Surrogate-model predictions

1. ordered Hf0.5Zr0.5O2 (space group Pc, no. 7), Sc_Hf-Ga_Hf associate, ordered alloy phase: estimated HSE binding energy (positive if they attract) (Fermi level at the host's own trapped hole's level) 0.73 eV
2. w-aluminum nitride, In_Al-Ca_Al associate: ML-estimated HSE (remark: shallow levels aren't counted) transition level above valence band (0/-1) 1.08 eV
3. monoclinic gallium(III) oxide, Zn_Ga-C_Ga associate: ML-HSE binding energy (positive if they attract) (C_Ga(+1) + Zn_Ga(0) → C_Ga–Zn_Ga(+1)) 0.84 eV
4. rhombohedral perovskite LAO, I_O-Ag_La associate: estimated HSE binding energy (positive if they attract) (Ag_La(0) + I_O(+2) → Ag_La–I_O(+2)) 1.86 eV
5. diamond-cubic germanium, Cu_i-Bi_Ge associate: ML-HSE binding energy (positive if they attract) (Fermi level at the valence band's top) -0.32 eV
6. hexagonal germania, K_Ge-In_Ge associate: estimated HSE binding energy (positive if they attract) (In_Ge(-1) + K_Ge(+1) → In_Ge–K_Ge(0)) 1.57 eV
7. 3C-silicon carbide (space group F-43m, no. 216), interstitial arsenic diffusion, q = 0: ML-estimated HSE migration barrier 1.74 eV
8. cuprite copper(I) oxide (space group Pn-3m, no. 224), interstitial platinum diffusion, q = +1: ML-estimated HSE migration barrier 0.79 eV
9. o-hafnia (space group Pca2_1, no. 29), W_Hf-Si_O associate: estimated HSE (remark: shallow levels aren't counted) transition level below conduction band (+2/0) 3.27 eV
10. hexagonal gallium(III) nitride, Va_Ga-Re_Ga associate: ML-HSE (remark: shallow levels aren't counted) transition level below conduction band (+1/0) 1.98 eV
11. c-boron nitride, P_N-Fe_B associate: ML-estimated HSE binding energy (positive if they attract) (Fermi level at mid-gap) 0.09 eV
12. cubic gallium(III) arsenide, F_i-Va_Ga associate: surrogate HSE binding energy (positive if they attract) (v_Ga(0) + F_i(-1) → v_Ga–F_i(-1)) 1.15 eV
13. diamond cubic silicon, N_i-Co_i associate: ML-estimated HSE binding energy (positive if they attract) (between neutral defects) 1.79 eV
14. θ-Al2O3 (space group C2/m), Na on Al's site next to interstitial Al: estimated HSE binding energy (positive if they attract) (between neutral defects) 11.4 eV
15. alpha-quartz silicon dioxide (space group P3_221, no. 154), Hf_Si-As_O associate: ML-predicted HSE (remark: shallow levels aren't counted) transition level above valence band (+4/+3) 0.73 eV
16. beta-Si3N4 (space group P63/m), C on N's site next to Mg on Si's site: ML-HSE binding energy (positive if they attract) (C_N(+1) + Mg_Si(-1) → C_N–Mg_Si(0)) 1.28 eV